Estimated by a model fitted to DFT

Formula & Theory & Remark & Work per unit area to separate the interface into two free surfaces [J m⁻²] \\
\hline
TaB2(0001)/B6O(0001) & ML-predicted r²SCAN+rVV10 & this method failed a lab check: work of separation & 4.55 \\
P63/mmc Zr3Al3C5(0001) on Im-3m Na(111) & ML-predicted r²SCAN+rVV10 & - & 1.36 \\
Zr5Ge3(10-10)/Cr3C2(001) & ML-predicted r²SCAN+rVV10 & - & 4.07 \\
Au(100)/KPrS2(10-14) & ML-predicted r²SCAN+rVV10 & this method failed a lab check: work of separation & 0.9 \\
NdMg2(100)/cubic PbTiO3(100) & ML-predicted r²SCAN+rVV10 & this method failed a lab check: work of separation & 2.3 \\
FeAl3Si2(001)/LuS(100) & ML-predicted r²SCAN+rVV10 & - & 1.81 \\
Pt3Si(11-1)/TiAl3(112) & ML-predicted r²SCAN+rVV10 & - & 4.08 \\
YB12(110)/SiC(110) [F-43m] & ML-predicted r²SCAN+rVV10 & this method failed a lab check: work of separation & 4.48 \\